Machine-learning estimates, not calculations

YF3, Zr atom at an interstitial site [+4], orthorhombic by surrogate r2SCAN -> migration energy 2.33 eV
diamond cubic Si, Te on Si's site next to interstitial Cu by ML-predicted HSE06 (remark: shallow levels aren't counted) -> +1/0 thermodynamic level (from VBM) 1.01 eV